amorphous Si42Zr32Ba26 oxide by ML-DFT-r2SCAN (remark: a learned potential made the glass) → DC dielectric constant 11.7
Ta<sub>3</sub>Nb<sub>4</sub>Au (No. 47) by ML-DFT-r2SCAN → incompressibility 195 GPa
ScB<sub>2</sub>N<sub>6</sub> (No. 66) by ML-r2SCAN+rVV10 → formation energy per atom -0.75 eV atom⁻¹
CuAu(101) coating on Sc<sub>2</sub>O<sub>3</sub>(110) by ML-r2SCAN+rVV10 with HSE06 band edges → n-type Schottky barrier height 2.69 eV